ML-r2SCAN predicts that Tb2Ti2Al4O13 (terbium titanium aluminum oxide) (Pc) has an elastic stiffness C12 of 129 GPa.
ML-r²SCAN+rVV10 gives Pd4SnAs5 (palladium tin arsenide) (C2/m) a width of the photon-energy range with hyperbolic dispersion of 0.000 eV.
ML-r2SCAN predicts that SrFeIrO6 (P-31c) has a largest phonon band gap of 56 cm-1.
ML-r²SCAN+rVV10 with HSE06 band edges predicts that R-3m LiRhO2(10-14) on P-4m2 AlInP2(112) [zincblende (110)] has a band offset CBM(LiRhO2) − CBM(AlInP2) of 0.71 eV.
ML-r2SCAN gives Co2IrNb4Rh3Zr6 (Pmc21) a total magnetic moment per atom of 0.000 μB per atom.
ML-r2SCAN gives Pb2SnS5 (lead tin sulfide) (C2/c) a largest phonon band gap of 18 cm-1.
ML-r2SCAN gives SbBSeS (R3) (at 300 K) a lattice thermal diffusivity (D_lat) of 1.87 mm²/s.
ML-r2SCAN gives intermetallic PdBe2 (P-62m) a total magnetic moment per atom of 0.000 μB per atom.
ML-r²SCAN+rVV10 shifted to the HSE06 gap predicts that K2TlAsBr6 (R3) has a 589 nm refractive index of 2.40.
ML-r²SCAN+rVV10 predicts that a film of rhombohedral Ba3As2O8(01-12) on orthorhombic perovskite BaTiO3(010) has a shortest interfacial contact distance of 2.22 Å.
ML-HSE06 predicts that ordered Hf0.5Ti0.5PtO4 (P21/c) has a predicted minimum vertical band gap in the presence of SOC of 2.45 eV.
ML-r2SCAN predicts that intermetallic La2ScTa3 (P63/mmc) has a R at λ = 450 nm of 58.3 %.
ML-r²SCAN shifted to the HSE06 gap predicts that K2MgV2Se7 (potassium magnesium vanadium selenide) (Fdd2) has an E_onset (direct absorption, α = 1/μm) of 1.70 eV.
ML-r2SCAN predicts that ordered Ga0.5Sc0.5N (P-4m2) has an electron polaron mass of 0.47 m₀.
ML-r²SCAN+rVV10 predicts that a film of full-Heusler Co2MnGe(111) on body-centered cubic W(100), lattice match 3 has a contact potential Vc of -0.28 eV.
ML-r2SCAN predicts that intermetallic La3Ni2Ga3 (Cmcm) has a R at λ = 550 nm of 55.5 %.